a-SiO2/(Mg,In)O_x/a-HfO2 (Mg:In = 75:25 in the interlayer) was studied in ML-r2SCAN (remark: a learned potential made the glass; this method failed a lab check; the HfO2 is largely crystalline), where its threshold voltage shift equals -0.320 V.